Task: estimate the ML-r2SCAN result for LiEr4Ag3Ge4O16 (Pnma, no. 62) (remark: without LO-TO splitting).
Answer: highest zone-center phonon frequency 855 cm-1

Q: What does ML-r2SCAN+U+rVV10 give for cesium hexachlorotungstate(IV) (Cs2WCl6) (Fm-3m, no. 225) (remark: without LO-TO splitting)?
A: The highest zone-center phonon frequency is 320 cm-1.